Co8Ni3 (space group C2/m)
functional: ML-r²SCAN
spin polarisation of current: 66 %

Zr4IrGa3 (space group Pmm2)
functional: ML-r²SCAN
spin polarisation of current: 9 %

Mg3Mn4Al2In4Ag (space group Amm2)
functional: ML-r²SCAN
spin polarisation of current: 35 %

SrCoRh2 (space group R3m)
functional: ML-r²SCAN
spin polarisation of current: 24 %

CuCo2Al3(PtO4)6 (space group P1)
functional: ML-r²SCAN+U
spin polarisation of current: -62 %

Zr3Cr2 (space group I4/mmm)
functional: ML-r²SCAN
spin polarisation of current: 2 %

Ir5Ga3 (space group Cmmm)
functional: ML-r²SCAN
spin polarisation of current: 12 %

CoCd5 (space group F-43m)
functional: ML-r²SCAN
spin polarisation of current: 55 %

MgTaCuIn (space group P4mm)
functional: ML-r²SCAN
spin polarisation of current: 0 %

La2Co2S (space group P6_3/mmc)
functional: ML-r²SCAN
spin polarisation of current: 18 %

FrCuCrTe3 (space group P21/m)
functional: ML-r²SCAN+rVV10
spin polarisation of current: -4 %

Re4PdAg5 (space group P4/mmm)
functional: ML-r²SCAN
spin polarisation of current: 8 %